Surrogate-model predictions for real and hypothetical materials (not first-principles results):

Crystal & Space group & Case & Functional & Formation energy of a close antisite pair [eV] \\
\hline
SrCuSn₃ & #63 & Sn_Sr + Sr_Sn antisite pair, charge: 0 & ML-r²SCAN & 1.76 \\
Pt17Te31 & P3m1 & Te and Pt on each other's sites, charge: 0 & ML-r²SCAN & 1.96 \\
Sr₄Zr₃O₁₀ & #61 & Sr_Zr + Zr_Sr antisite pair, charge: 0 & ML-r²SCAN+U & 2.67 \\
La₈In₆Fe₂Si₇ & #12 & In_La + La_In antisite pair, charge: 0 & ML-r²SCAN & 1.66 \\
CaZr4(SbO4)6 & R-3 & Ca and Zr on each other's sites, charge: 0 & ML-r²SCAN & 2.31 \\
Dy2TeB8O16 & P21/c & tellurium–dysprosium anti-site defect pair, charge: 0 & ML-r²SCAN & 3.16 \\
LaAu₃Ga₃ & #59 & La_Au + Au_La antisite pair, charge: 0 & ML-r²SCAN & 2.87 \\
Mn₂P (dimanganese phosphide) & #62 & Mn_P + P_Mn antisite pair, charge: 0 & ML-r²SCAN & 3.72 \\
Y₂AlO₄ & #227 & Al_Y + Y_Al antisite pair, charge: 0 & ML-r²SCAN+U & 1.38 \\
MnInTaO₆ & #102 & Mn_Ta + Ta_Mn antisite pair, charge: 0 & ML-r²SCAN & 0.09 \\
Hf12ZrN7 & R-3 & Hf and Zr on each other's sites, charge: 0 & ML-r²SCAN & -0.09 \\
La₄GaCo₃Sn₄ & #107 & Ga_Sn + Sn_Ga antisite pair, charge: 0 & ML-r²SCAN & 0.05 \\
Ni₂Pd₃Au & #164 & Pd_Au + Au_Pd antisite pair, charge: 0 & ML-r²SCAN & 0.05 \\
La₂Ir₂O₇ & #227 & La_Ir + Ir_La antisite pair, charge: 0 & ML-r²SCAN & 3.48 \\
SmTe₃ (samarium tritelluride) & #63 & Sm_Te + Te_Sm antisite pair, charge: 0 & ML-r²SCAN+rVV10 & 2.06 \\
LaPdSb₂ & #129 & Pd_Sb + Sb_Pd antisite pair, charge: 0 & ML-r²SCAN+rVV10 & 1.96 \\
CdAlPS & #160 & Cd_Al + Al_Cd antisite pair, charge: 0 & ML-r²SCAN+rVV10 & 1.16 \\
TaPd₂ & #62 & Ta_Pd + Pd_Ta antisite pair, charge: 0 & ML-r²SCAN & 1.65 \\
Ca₄PdO₆ & #167 & Ca_Pd + Pd_Ca antisite pair, charge: 0 & ML-r²SCAN & 3.45 \\
Er₂RhBi₃ & #194 & Rh_Bi + Bi_Rh antisite pair, charge: 0 & ML-r²SCAN & 2.30 \\
EuZn2PN4 & I-42m & europium–phosphorus anti-site defect pair, charge: 0 & ML-r²SCAN & 5.09 \\
intermetallic Er2CuAl & P4/mmm & copper–erbium anti-site defect pair, charge: 0 & ML-r²SCAN & 2.15 \\
NaCl-type gadolinium monophosphide & - & P_Gd + Gd_P antisite pair, charge: 0 & ML-r²SCAN+rVV10 & 9.56 \\
pyrochlore Y₂Rh₂O₇ & - & Y_O + O_Y antisite pair, charge: 0 & ML-r²SCAN & 8.17 \\